Estimates, from a fitted model

Columns: ML-estimated static dielectric constant; ML-estimated polycrystalline shear modulus [GPa]; ML-estimated room-temperature thermal conductivity [W/(m K)]; ML-estimated highest optical phonon frequency [cm⁻¹]; ML-estimated enthalpy of formation ΔH_f [eV/atom]
Ho2Mn2S7: 14.7 33.5 1.88 400 -1.47
K0.2Cs0.8HF2: 5.9 7.6 0.71 1500 -2.41
Zr0.91Sc0.09O1.9615: 27.5 86 3.73 740 -3.80
Rb3InP1.6As0.4O8: 8.1 26.5 1.49 1100 -2.39
C2/m ZnBa2TeO6: 16.5 54 2.82 730 -2.35
Cl3N: 3.88 4.41 1.58 1000 0.09
Ta2PbO6: 81 75 2.30 910 -2.70
P4mm PbTi0.25Sn0.75O3: 255 51 1.97 760 -1.84
TaLaBa2O6: 39.7 47.2 1.76 780 -3.41
Mo0.08W0.92O2: 20.3 109 12.5 750 -2.06
Co2As3F13: 5.7 14.0 1.26 680 -2.13
Rb3Tb(NbO4)2: 12.0 23.7 1.28 880 -2.86
CuN: 9.4 28.7 14.0 880 0.50
Si2Li2O: 13.2 38.8 6.2 590 -1.09
K3GdB2O6: 8.8 25.2 1.77 1300 -2.75
CoGa3B4O12: 9.0 81 5.4 1400 -2.35